Crystal  Functional  Remark  Tensile modulus [GPa]
GePSe glass (atomic ratio Ge:P:Se = 5:70:25)  ML-r2SCAN+rVV10  a learned potential made the glass  22.8
amorphous Ge32Ag18Te50  ML-r2SCAN+rVV10  a learned potential made the glass  32.9
glassy CoWAlMo (atomic ratio Co:W:Al:Mo = 74:15:7:4)  ML-r2SCAN meta-GGA  a learned potential made the glass; the modulus is about 15% above a fully relaxed glass's  174
amorphous Al89Lu11 oxynitride with 50% N  ML-r2SCAN+rVV10  a learned potential made the glass  185
Si–Y–Ti–O glass (19.1 at.% Si, 8.3 at.% Y, 7.3 at.% Ti and 65.3 at.% O)  ML-r2SCAN+rVV10  a learned potential made the glass  84
glassy ZrLaPdGa (atomic ratio Zr:La:Pd:Ga = 37:35:17:11)  ML-r2SCAN meta-GGA  a learned potential made the glass; the modulus is about 15% above a fully relaxed glass's  46.0
Y–Sc–P–O–N glass (34.5 at.% Y, 8.5 at.% Sc, 1.8 at.% P, 27.6 at.% O and 27.6 at.% N)  ML-r2SCAN+rVV10  a learned potential made the glass  111
AlCNH glass (atomic ratio Al:C:N:H = 26:17:11:46, 2.986 g/cm3)  ML-r2SCAN+rVV10  a learned potential made the glass  362
amorphous Zr82Nb18  ML-r2SCAN meta-GGA  a learned potential made the glass; the modulus is about 15% above a fully relaxed glass's  65
WN glass (atomic ratio W:N = 57:43)  ML-r2SCAN meta-GGA  a learned potential made the glass; the modulus is about 15% above a fully relaxed glass's  229
amorphous Fe76B16Ni8  ML-r2SCAN meta-GGA  a learned potential made the glass; the modulus is about 15% above a fully relaxed glass's  163
amorphous Fe70Hf18Ca12  ML-r2SCAN meta-GGA  a learned potential made the glass; the modulus is about 15% above a fully relaxed glass's  85
amorphous Co44Sn35In21 oxide  ML-r2SCAN+rVV10  a learned potential made the glass  116
amorphous Ta65B17Si10Zr8 oxide  ML-r2SCAN+rVV10  a learned potential made the glass  82
amorphous Al92Mg8 oxide  ML-r2SCAN+rVV10  a learned potential made the glass  157
Si–Ca–B–O glass (16.1 at.% Si, 13 at.% Ca, 10.2 at.% B and 60.6 at.% O)  ML-r2SCAN+rVV10  a learned potential made the glass  61
Al–La–Zr–O–N glass (35 at.% Al, 9.3 at.% La, 2.3 at.% Zr, 17.6 at.% O and 35.7 at.% N)  ML-r2SCAN+rVV10  a learned potential made the glass  153
CaTaB glass (atomic ratio Ca:Ta:B = 46:11:43)  ML-r2SCAN meta-GGA  a learned potential made the glass; the modulus is about 15% above a fully relaxed glass's  36.5
amorphous Co59Si41 oxynitride with 16% N  ML-r2SCAN+rVV10  a learned potential made the glass  93
glassy FeYB (atomic ratio Fe:Y:B = 87:4:9)  ML-r2SCAN meta-GGA  a learned potential made the glass; the modulus is about 15% above a fully relaxed glass's  137
amorphous Fe81Hf7Co6Si6  ML-r2SCAN meta-GGA  a learned potential made the glass; the modulus is about 15% above a fully relaxed glass's  145
amorphous Ti41Ga32Si27 oxide  ML-r2SCAN+rVV10  a learned potential made the glass  90
amorphous Zn18Ge19Se63  ML-r2SCAN+rVV10  a learned potential made the glass  22.3
GeSiSbTe glass (atomic ratio Ge:Si:Sb:Te = 6:16:12:66)  ML-r2SCAN+rVV10  a learned potential made the glass  18.2
amorphous Ge20In7Te53Se20  ML-r2SCAN+rVV10  a learned potential made the glass  20.5
Sn–Al–Ga–O glass (25.8 at.% Sn, 7 at.% Al, 2.1 at.% Ga and 65.2 at.% O)  ML-r2SCAN+rVV10  a learned potential made the glass  138
glassy CaTiGe (atomic ratio Ca:Ti:Ge = 49:28:23)  ML-r2SCAN meta-GGA  a learned potential made the glass; the modulus is about 15% above a fully relaxed glass's  36.9
La–Ta–Hf–O glass (19.5 at.% La, 10.1 at.% Ta, 5.2 at.% Hf and 65.1 at.% O)  ML-r2SCAN+rVV10  a learned potential made the glass  91
Si–Al–Ti–Zr–O glass (20 at.% Si, 7.3 at.% Al, 5.5 at.% Ti, 1.7 at.% Zr and 65.5 at.% O)  ML-r2SCAN+rVV10  a learned potential made the glass  75
Y–Zr–O–N glass (23.5 at.% Y, 18.5 at.% Zr, 29.6 at.% O and 28.4 at.% N)  ML-r2SCAN+rVV10  a learned potential made the glass  120
Ta–Al–O glass (25.6 at.% Ta, 4.2 at.% Al and 70.2 at.% O)  ML-r2SCAN+rVV10  a learned potential made the glass  92
glassy ZrMoB (atomic ratio Zr:Mo:B = 55:37:8)  ML-r2SCAN meta-GGA  a learned potential made the glass; the modulus is about 15% above a fully relaxed glass's  90